Predictions of a model fitted to DFT for materials that may not exist:

When GaAs(110) covered by PtIn₂ is calculated with ML-r2SCAN, the interfacial energy per unit area (γ_int) is 1.0 J/m². When Bi₃SnRb₃ (space group C2/m) is calculated with ML-r²SCAN+rVV10, the hole effective mass mh* is 0.7 mₑ. We ran ML-r²SCAN with HSE06 band edges on ZnO(0001̄) covered by TaB₂ (remark: this method failed a lab check) and found that its Ec − EF at the interface is 0.0 eV. We ran ML-r²SCAN on a learned potential's paths on V_Mg migration in Nb₂MgO₆ (space group Pbcn) (ion charge: 2, path: the easiest) and found that its diffusion barrier is 1.7 eV. We ran ML-r²SCAN+U on Sn₃O₄ (space group P1̄) and found that its conduction-band effective mass is 0.6 mₑ. When Cd2Si2As3P (space group C2) is calculated with ML-r²SCAN and r²SCAN+rVV10, the electronic contribution to the dielectric constant is 11. When Mn₆TbGe₄ (space group P6̄m2) is calculated with ML-r2SCAN (remark: 4f levels left out), the estimated energy band gap is 0.0 eV. We ran ML-HSE06 on the (0001) surface of ScIn2F9 (space group P-3m1) (from the bulk band edges) and found that its IP is 12.1 eV.